Values estimated by a neural network for known or invented materials (not first-principles results):

Within ML-r2SCAN+rVV10, CaLaNi (C2/m) is found to have a rms Fermi velocity of 3.19 ×10⁵ m/s.